Estimated by a model fitted to DFT

alpha-alumina, La–Co defect pair (La(Al)–Co(i)) by ML-predicted HSE06 => E_b (E_F at the VBM, positive = bound) -0.62 eV
monoclinic HfZrO4 (HZO) [No. 7], B–Mn defect pair (B(Hf)–Mn(i)), ordered alloy phase by estimated HSE06 => E_b (B(Hf)⁻³ + Mn(i)⁻¹ -> (B(Hf)-Mn(i))⁻⁴, positive = bound) 1.09 eV
monoclinic HfO2 [P21/c], Zr on Hf's site next to interstitial Hf by surrogate HSE06 => E_b (E_F at the CBM, positive = bound) 0.54 eV
SiC [P63mc], Cl migration by the vacancy mechanism, 4H, on C's site, paired with a vacancy of C, charge 0 by ML-r2SCAN => migration barrier 3.52 eV
cubic MgO (magnesium oxide) [No. 225], migration of the Pd interstitial, rock-salt, 1+ charge state by surrogate HSE06 => migration barrier 0.51 eV
hafnon (hafnium silicate), La–Re defect pair (La(Hf)–Re(Si)) by estimated HSE06 => E_b (La(Hf)⁻¹ + Re(Si)⁺³ -> (La(Hf)-Re(Si))⁺², positive = bound) 1.04 eV
bixbyite indium oxide, Ca–La defect pair (Ca(In)–La(In)) by ML-HSE06 (remark: shallow levels aren't counted) => E_CBM - E(0/+1) 2.1 eV
diamond-cubic Ge [Fd-3m], interstitial Cl next to interstitial Li by ML-predicted HSE06 (remark: shallow levels aren't counted) => E(0/+1) - E_VBM 0.59 eV
hexagonal TaN (tantalum nitride) [No. 187], vacancy-mediated Al diffusion on the N sublattice, WC-type by ML-predicted r2SCAN => migration barrier 4.85 eV
diamond cubic Si [Fd-3m], interstitial Cu next to interstitial Ni by surrogate HSE06 => E_b (neutral pair from neutral constituents, positive = bound) 0.18 eV
monoclinic ZrO2 [P21/c], In on Zr's site next to interstitial Fe by estimated HSE06 => E_b (In(Zr)⁰ + Fe(i)⁺³ -> (In(Zr)-Fe(i))⁺³, positive = bound) 0.61 eV
ZnSe [F-43m], S migration by the interstitial mechanism, zinc-blende, charge +1 by ML-estimated r2SCAN => migration barrier 0.77 eV
beta-silicon nitride [No. 176], Be–H defect pair (Be(i)–H(i)) by estimated HSE06 => E_b (E_F at the VBM, positive = bound) -1.27 eV
trigonal SiO2 (silica) [No. 154], migration of the H interstitial, α-quartz, 1+ charge state by estimated r2SCAN => migration barrier 0.51 eV
wurtzite gallium nitride, La–Zn defect pair (La(Ga)–Zn(Ga)) by estimated HSE06 => E_b (E_F at the VBM, positive = bound) 0.49 eV
zinc-blende InP [F-43m], F on P's site next to a vacancy of P by ML-estimated HSE06 => E_b (neutral pair from neutral constituents, positive = bound) 1.04 eV
AlAs [F-43m], Au migration by the interstitial mechanism, zinc-blende, charge -1 by ML-predicted HSE06 => migration barrier 0.75 eV
rhombohedral perovskite lanthanum aluminate, Ba–Be defect pair (Ba(Al)–Be(Al)) by ML-HSE06 => E_b (Ba(Al)⁺¹ + Be(Al)⁺¹ -> (Ba(Al)-Be(Al))⁺², positive = bound) 1.41 eV
cubic cadmium telluride, I–In defect pair (I(Te)–In(Cd)) by estimated HSE06 (remark: shallow levels aren't counted) => E_CBM - E(0/+2) 0.14 eV
2H-MoS2 [P63/mmc], C on S's site next to La on Mo's site by ML-HSE06 (remark: shallow levels aren't counted) => E(0/+1) - E_VBM 0.28 eV
Y3Al5O12 [Ia-3d], Pd migration by the interstitial mechanism, garnet, charge +3 by surrogate HSE06 => migration barrier 1.08 eV
cubic TiN (titanium nitride) [No. 225], vacancy-mediated Br diffusion on the Ti sublattice, rock-salt by surrogate r2SCAN => migration barrier 3.81 eV
C [Fd-3m], Cl on C's site next to O on C's site by ML-estimated HSE06 (remark: shallow levels aren't counted) => E_CBM - E(+1/+2) 4.34 eV
anatase TiO2 [I41/amd], vacancy of O next to interstitial Li by ML-estimated HSE06 => E_b (E_F at midgap, positive = bound) -0.13 eV
monoclinic gallium oxide, Ti–Ga defect pair (Ti(Ga)–Ga(i)) by surrogate HSE06 (remark: shallow levels aren't counted) => E(+1/+3) - E_VBM 3.63 eV
tetragonal As2GaIn [No. 115], migration of the Re interstitial, ordered zinc-blende, 1+ charge state by estimated r2SCAN => migration barrier 0.77 eV
zinc-blende SiGe [F-43m], As on Si's site next to K on Ge's site, an ordered alloy by surrogate HSE06 (remark: shallow levels aren't counted) => E_CBM - E(-2/-1) 0.31 eV
2H-aluminum nitride, Mg–C defect pair (Mg(Al)–C(i)) by ML-HSE06 => E_b (Mg(Al)⁻¹ + C(i)⁰ -> (Mg(Al)-C(i))⁻¹, positive = bound) 0.49 eV